Task: estimate the ML-r2SCAN result for the a-SiO₂/a-HfO₂ interface with Te–Ta oxide interlayer (cation ratio 75:25) (remark: a learned potential made the glass; this method failed a lab check; the HfO2 is largely crystalline).
Answer: threshold shift -0.82 V

Task: estimate the ML-r2SCAN result for a-SiO₂/(Al,Sc)O_x/a-HfO₂ (interlayer with Al:Sc = 50:50 and 10.9×10¹⁴ cations cm⁻²) (remark: a learned potential made the glass; this method failed a lab check; the HfO2 is largely crystalline).
Answer: threshold shift -0.02 V

Q: What does ML-r2SCAN give for the a-SiO₂/a-HfO₂ interface with Zr–Ge oxide interlayer (cation ratio 75:25) (remark: a learned potential made the glass; this method failed a lab check; the HfO2 is largely crystalline)?
A: The threshold shift is -0.09 V.

Task: estimate the ML-r2SCAN result for the a-SiO₂/a-HfO₂ interface with Sn–Li oxide interlayer (cation ratio 50:50) (remark: a learned potential made the glass; this method failed a lab check; the HfO2 is largely crystalline).
Answer: threshold shift -0.48 V

Task: estimate the ML-r2SCAN result for amorphous SiO2/HfO2 with an oxide layer of 75% In and 25% Ti (remark: a learned potential made the glass; this method failed a lab check; the HfO2 is largely crystalline).
Answer: threshold shift -0.11 V

Q: What does ML-r2SCAN give for the a-SiO₂/a-HfO₂ interface with Ca–Dy oxide interlayer (cation ratio 75:25) (remark: a learned potential made the glass; this method failed a lab check; the HfO2 is largely crystalline)?
A: The threshold shift is -0.77 V.

Task: estimate the ML-r2SCAN result for the a-SiO₂/a-HfO₂ interface with Sc–Al oxide interlayer (cation ratio 75:25) (remark: a learned potential made the glass; this method failed a lab check; the HfO2 is largely crystalline).
Answer: threshold shift -0.07 V

Task: estimate the ML-r2SCAN result for amorphous SiO2/HfO2 with an oxide layer of 75% Ac and 25% P (remark: a learned potential made the glass; this method failed a lab check; the HfO2 is largely crystalline).
Answer: threshold shift -0.56 V

Task: estimate the ML-r2SCAN result for the a-SiO₂/a-HfO₂ interface with Sc–Te oxide interlayer (cation ratio 50:50) (remark: a learned potential made the glass; this method failed a lab check; the HfO2 is largely crystalline).
Answer: threshold shift -0.48 V

Task: estimate the ML-r2SCAN result for the a-SiO₂/a-HfO₂ interface with Ca–Gd oxide interlayer (cation ratio 50:50) (remark: a learned potential made the glass; this method failed a lab check; the HfO2 is largely crystalline).
Answer: threshold shift -0.69 V

Task: estimate the ML-r2SCAN result for the a-SiO₂/a-HfO₂ interface with Sr–Ga oxide interlayer (cation ratio 75:25) (remark: a learned potential made the glass; this method failed a lab check; the HfO2 is largely crystalline).
Answer: threshold shift -0.89 V

Q: What does ML-r2SCAN give for the a-SiO₂/a-HfO₂ interface with Tm–Ti oxide interlayer (cation ratio 50:50) (remark: a learned potential made the glass; this method failed a lab check; the HfO2 is largely crystalline)?
A: The threshold shift is -0.10 V.

Task: estimate the ML-r2SCAN result for the a-SiO₂/a-HfO₂ interface with In–Y oxide interlayer (cation ratio 50:50) (remark: a learned potential made the glass; this method failed a lab check; the HfO2 is largely crystalline).
Answer: threshold shift -0.26 V

Q: What does ML-r2SCAN give for amorphous SiO2/HfO2 with an oxide layer of 75% Pb and 25% Sr (remark: a learned potential made the glass; this method failed a lab check; the HfO2 is largely crystalline)?
A: The threshold shift is -1.01 V.

Task: estimate the ML-r2SCAN result for the a-SiO₂/a-HfO₂ interface with Rb–Y oxide interlayer (cation ratio 75:25) (remark: a learned potential made the glass; this method failed a lab check; the HfO2 is largely crystalline).
Answer: threshold shift -1.74 V

Q: What does ML-r2SCAN give for the a-SiO₂/a-HfO₂ interface with Ti–Bi oxide interlayer (cation ratio 75:25) (remark: a learned potential made the glass; this method failed a lab check; the HfO2 is largely crystalline)?
A: The threshold shift is -0.26 V.

Q: What does ML-r2SCAN give for the a-SiO₂/a-HfO₂ interface with Sr–Be oxide interlayer (cation ratio 75:25) (remark: a learned potential made the glass; this method failed a lab check; the HfO2 is largely crystalline)?
A: The threshold shift is -0.96 V.

Task: estimate the ML-r2SCAN result for the a-SiO₂/a-HfO₂ interface with In–Th oxide interlayer (cation ratio 50:50) (remark: a learned potential made the glass; this method failed a lab check; the HfO2 is largely crystalline).
Answer: threshold shift -0.21 V

Task: estimate the ML-r2SCAN result for a-SiO₂/(Tb,Ta)O_x/a-HfO₂ (interlayer with Tb:Ta = 50:50 and 10.9×10¹⁴ cations cm⁻²) (remark: a learned potential made the glass; this method failed a lab check; the HfO2 is largely crystalline).
Answer: threshold shift -0.19 V

Task: estimate the ML-r2SCAN result for the a-SiO₂/a-HfO₂ interface with Te–V oxide interlayer (cation ratio 50:50) (remark: a learned potential made the glass; this method failed a lab check; the HfO2 is largely crystalline).
Answer: threshold shift -0.66 V

Q: What does ML-r2SCAN give for the a-SiO₂/a-HfO₂ interface with Ca–Ti oxide interlayer (cation ratio 75:25) (remark: a learned potential made the glass; this method failed a lab check; the HfO2 is largely crystalline)?
A: The threshold shift is -0.66 V.

Task: estimate the ML-r2SCAN result for the a-SiO₂/a-HfO₂ interface with Bi–Nb oxide interlayer (cation ratio 50:50) (remark: a learned potential made the glass; this method failed a lab check; the HfO2 is largely crystalline).
Answer: threshold shift -0.43 V

Task: estimate the ML-r2SCAN result for the a-SiO₂/a-HfO₂ interface with Ca–B oxide interlayer (cation ratio 75:25) (remark: a learned potential made the glass; this method failed a lab check; the HfO2 is largely crystalline).
Answer: threshold shift -0.72 V

Q: What does ML-r2SCAN give for the a-SiO₂/a-HfO₂ interface with Ca–La oxide interlayer (cation ratio 75:25) (remark: a learned potential made the glass; this method failed a lab check; the HfO2 is largely crystalline)?
A: The threshold shift is -0.83 V.

Task: estimate the ML-r2SCAN result for amorphous SiO2/HfO2 with an oxide layer of 75% Sn and 25% Eu (remark: a learned potential made the glass; this method failed a lab check; the HfO2 is largely crystalline).
Answer: threshold shift -0.12 V

Q: What does ML-r2SCAN give for amorphous SiO2/HfO2 with an oxide layer of 75% Ca and 25% Ga (remark: a learned potential made the glass; this method failed a lab check; the HfO2 is largely crystalline)?
A: The threshold shift is -0.66 V.

Q: What does ML-r2SCAN give for amorphous SiO2/HfO2 with an oxide layer of 50% Sc and 50% W (remark: a learned potential made the glass; this method failed a lab check; the HfO2 is largely crystalline)?
A: The threshold shift is -0.14 V.

Task: estimate the ML-r2SCAN result for the a-SiO₂/a-HfO₂ interface with Rb–Al oxide interlayer (cation ratio 75:25) (remark: a learned potential made the glass; this method failed a lab check; the HfO2 is largely crystalline).
Answer: threshold shift -1.63 V

Q: What does ML-r2SCAN give for an amorphous SiO₂–HfO₂ dielectric stack incorporating an interlayer of lead oxide (remark: a learned potential made the glass; this method failed a lab check; the HfO2 is largely crystalline)?
A: The threshold shift is -0.91 V.

Q: What does ML-r2SCAN give for the a-SiO₂/a-HfO₂ interface with Cs–Ti oxide interlayer (cation ratio 50:50) (remark: a learned potential made the glass; this method failed a lab check; the HfO2 is largely crystalline)?
A: The threshold shift is -1.13 V.

Q: What does ML-r2SCAN give for amorphous SiO2/HfO2 with an oxide layer of 75% Te and 25% Ti (remark: a learned potential made the glass; this method failed a lab check; the HfO2 is largely crystalline)?
A: The threshold shift is -0.78 V.

Q: What does ML-r2SCAN give for the a-SiO₂/a-HfO₂ interface with Al–B oxide interlayer (cation ratio 75:25) (remark: a learned potential made the glass; this method failed a lab check; the HfO2 is largely crystalline)?
A: The threshold shift is 0.14 V.